Learned estimates of DFT results for real and hypothetical materials

We ran ML-r2SCAN+rVV10 on PtSeS (space group P-3m1) and found that its αV/3 at 300 K is 8.3 ×10⁻⁶ K⁻¹.